These notes report only estimates from a machine-learned model of what the named methods would give, not calculations or measurements. Some random noise has been added.

At the surrogate HSE06 level, the binding energy (positive if they attract) (between neutral defects) for interstitial Nb next to interstitial Zr in diamond cubic Si (Fd-3m) is about 1.22 eV.
We report the surrogate HSE06 binding energy (positive if they attract) (between neutral defects) for a complex of silicon-site selenium and a scandium interstitial defect (Se<sub>Si</sub>–Sc<sub>i</sub>) in zinc-blende Si<sub>0.5</sub>Ge<sub>0.5</sub> (ordered alloy) as 1.4 eV.
According to surrogate HSE06, the complex binding energy (energy cost of separating the pair) for neutral defects for a defect pair of an interstitial Pt atom and an interstitial H atom (Pt$_{\mathrm{i}}$–H$_{\mathrm{i}}$) in zincblende Si$_{0.5}$Ge$_{0.5}$ (F-43m, No. 216, an ordered alloy) equals 1.4 eV.
Our surrogate HSE06 estimate of the pairing energy (positive means attraction) for neutral defects for an As–Hf defect pair (As_{Si}–Hf_{i}) in zincblende Si0.5Ge0.5 (ordered alloy phase) is 0.6 eV.
For a substitutional platinum dopant paired with a substitutional tellurium dopant in Si, we find the surrogate HSE06 binding energy (positive if they attract) (between neutral defects) to be 1.7 eV.
Density functional theory with surrogate HSE06 puts the pair binding energy for neutral pair from neutral constituents (positive means attraction) for the palladium–tantalum complex (Pd_Si–Ta_i) in zinc-blende Si0.5Ge0.5 (ordered arrangement of the alloy atoms) at 1.77 eV.
Surrogate HSE06 E$_b$ (neutral pair from neutral constituents, positive = bound) for a Nb interstitial defect paired with a substitutional In impurity ($\mathrm{Nb_{i}}$–$\mathrm{In_{Si}}$) in silicon: 1.6 eV.
Turning to the Nb(Ge)–As(Si) complex in zinc-blende SiGe (modeled as an ordered alloy), the surrogate HSE06 binding energy (positive if they attract) (between neutral defects) amounts to 0.77 eV.
The surrogate HSE06 result for the interstitial binding energy (relative to the existing neutral cluster and a distant neutral interstitial, positive if bound) of an extra chromium atom between lattice sites trapped by a cluster of one Sb substituted next to a vacancy in Si-I is 1.7 eV.
Modelling the W_i–N_Si complex in zinc-blende SiGe (ordered alloy) with surrogate HSE06, one finds that the E_b (positive means attraction) for neutral pair from neutral constituents is about 2.4 eV.
